According to ML-r2SCAN+rVV10 with HSE06 band edges, In(101) on Zr-ended SrZrO3(010) (orthorhombic perovskite structure) has an electron barrier of 1.6 eV.

According to ML-r2SCAN, a (11-3) slab of LiNd2S3 (space group C2/m) has a work function of 2.7 eV.

According to ML-HSE06, antisite phosphorus on the zinc sublattice (PZn) in zinc germanium phosphide (space group I-42d) (remark: further charges may be stable) has a transition level above valence band (0/-1) of 1.4 eV.

At the ML-r2SCAN level, BaCu2AgSi (space group P321) shows a bulk modulus of 67 GPa.